Values estimated by a neural network for materials that may not exist.

We ran ML-DFT (r2SCAN) on cubic V15Ru (Pm-3m) and found that its plasma frequency ωp is 6.1 eV.
We ran ML-DFT (r2SCAN) on SiTiAlYON glass (14 at.% Si, 12.9 at.% Ti, 7.2 at.% Al, 3.8 at.% Y, 46 at.% O and 16.2 at.% N) (remark: a learned potential made the glass) and found that its predicted bandgap with tail states is 2.3 eV.